We used a machine-learned model to estimate what the named method would give for every value below; these are not calculations or measurements. Some random noise has been added.

The ML-estimated HSE06 data give the incremental interstitial binding energy for one S atom in an interstitial position held at a vacant site bordered by one C in substitutional positions in Ge (remark: all defects neutral) as 4.1 eV.
The ML-estimated r2SCAN data give the best-site segregation energy for Mg occupying one Si site at the interface between LaGe and Si(001) (remark: an idealized interface) as -1.86 eV.
ML-estimated r2SCAN predicts the segregation energy per dopant atom for an interstitial Co atom at the boundary between Si(110) and a film of ScIr (remark: an idealized interface) to be -1.5 eV.
Property: binding energy; system: the Sc interstitial paired with Co substituting for Ga at nearest-neighbour distance in zinc-blende GaP (remark: all defects neutral); ML-estimated HSE06 value: 1.53 eV.
Question: For the Cr(110)/rock salt-type VN(110) boundary decorated with an amount of H equivalent to 3/4 ML (remark: this method has passed no lab check, and failed one on pairs that react), what is the work of separation (relaxed, with the impurity staying on whichever surface gives the lower energy) in ML-estimated r2SCAN+rVV10? Answer: about 2.4 J/m2.
Property: defect-defect binding energy; system: interstitial Zr paired with Be occupying one Si site at nearest-neighbour distance in silicon (remark: all defects neutral); ML-estimated HSE06 value: about 2.5 eV.
We consider the Cu(111)/β-gallia-type Ga2O3(100) boundary decorated with F at a coverage of 0.20 ML (remark: not checked against measurements), for which the ML-estimated r2SCAN work of separation (relaxed separated slabs minus the joined interface, per unit area, with the impurity on its preferred side) is 0.3 J/m2.
What does ML-estimated r2SCAN give for the dopant segregation energy (positive if the dopant prefers the semiconductor interior to every interface site) of the Cr_i defect at the boundary between Si(111) and a film of Cu (fcc) (remark: an idealized interface)? -1.4 eV.
In the ML-estimated r2SCAN description of one Sb atom in place of a host Ge atom at the junction of WSi2 and Ge(001) (remark: an idealized interface), the dopant segregation energy (positive if the dopant prefers the semiconductor interior to every interface site) is -0.8 eV.
The table lists the ML-estimated HSE06 binding energy of the added interstitial for an interstitial Cu atom held at a vacancy whose nearest neighbours include three Be in germanium (remark: all defects neutral) as 2.3 eV.
We consider Se substituting for O adjacent to substitutional Te on the O site in rock-salt MgO, for which the ML-estimated HSE06 neutral-pair binding energy (positive when the pair is more stable than its separate neutral parts) is -0.2 eV.
